compound	symmetry	functional	predicted min. direct gap (incl. SOC) [eV]
BaAg10HgSb2S12	C2	ML-HSE06 hybrid DFT	1.3